ML-r2SCAN and r2SCAN+rVV10 gives ZnAl4O7 in Pmn21 a refractive index (RI) of 1.60.
ML-r2SCAN meta-GGA gives orthorhombic Ca14In7Ga21Si9 in Pmm2 an absorption cross section per particle volume (C_abs/V) for a small sphere immersed in water, 400 to 700 nm of 12 μm²/μm³.
ML-r2SCAN with HSE06 band edges gives Gd_Zn in orthorhombic Zn2VN3 in Cmc2_1 (remark: further charges may be stable; 4f levels left out) a (1+/0) level's depth below the conduction band minimum of 0.1 eV.
ML-r2SCAN+U+rVV10 and HSE06 gives monoclinic CsTiCl3 in C2/m a maximum polar LO phonon wavenumber of 324 cm-1.